Surrogate-model predictions

[estimated HSE06] diamond, Fe at a site normally held by C with an interstitial H atom as its nearest neighbour: binding energy (positive if they attract) (Fermi level at the valence band's top) = 0.45 eV
[ML-HSE06] zinc-blende GaP, vacant phosphorus site beside tantalum replacing a gallium atom: complex binding energy, Ta_Ga(0) + v_P(-3) → Ta_Ga–v_P(-3) = 1.72 eV
[ML-predicted HSE06] rhombohedral LaAlO3 in R-3c, K_i-K_i complex: equilibrium binding energy at mid-gap = -0.06 eV
[ML-estimated HSE06] crystalline InGaZnO4, with Ga and Zn ordered in rows, complex of substitutional hafnium on the gallium sublattice and a vacant indium site: binding energy (attraction positive) for Hf_Ga(+1) + v_In(0) → Hf_Ga–v_In(+1) = 0.2 eV
[estimated HSE06] β-Ga2O3, iron on the gallium site beside iron at a gallium site: binding energy of the pair in charge state +1 = 0.13 eV
[ML-predicted HSE06] zinc-blende InP, Ag on In's site next to S on P's site: neutral complex dissociation energy = 1.77 eV
[ML-predicted HSE06] wurtzite GaN, complex of the N monovacancy and the N vacancy at nearest-neighbour separation: binding energy (positive if they attract) (v_N(0) + v_N(+1) → v_N–v_N(+1)) = 0.46 eV
[ML-HSE06] rutile GeO2, La_Ge-K_i pair: neutral complex dissociation energy = 3.52 eV
[ML-HSE06] α-quartz SiO2, Ga on Si's site next to interstitial Be: binding energy (positive if they attract) (Ga_Si(-1) + Be_i(+2) → Ga_Si–Be_i(+1)) = 3.01 eV
[ML-HSE06] monoclinic HfO2, nearest-neighbor pair of a Li interstitial and Te on the O site: binding energy (positive if they attract) (Te_O(0) + Li_i(-1) → Te_O–Li_i(-1)) = 0.8 eV
[ML-HSE06] monoclinic ZrO2 in P21/c, complex of an extra, interstitial carbon atom and a fluorine interstitial: binding energy of the +3 complex = 1.39 eV
[ML-estimated HSE06] cuprite Cu2O, missing O atom paired with an extra, interstitial K atom: binding energy of the pair in charge state +1 = 0.22 eV
[ML-predicted HSE06] zinc-blende CdTe, one C atom in place of a host Te atom immediately neighbouring a single Na atom replacing Cd: equilibrium binding energy at the conduction band's bottom = -0.43 eV
[estimated HSE06] zinc-blende GaSb, S_Sb-Sn_Ga pair: binding energy (positive if they attract) (S_Sb(-1) + Sn_Ga(+1) → S_Sb–Sn_Ga(0)) = 0.72 eV
[ML-HSE06] MgO in Fm-3m, Lu on the Mg sublattice next to Re at a site normally held by Mg: binding energy for Lu_Mg(+1) + Re_Mg(-1) → Lu_Mg–Re_Mg(0) = 0.82 eV
[ML-HSE06] diamond cubic Si, nearest-neighbor pair of a Cr_i interstitial and lanthanum on the silicon site: binding energy of the +1 complex = 0.89 eV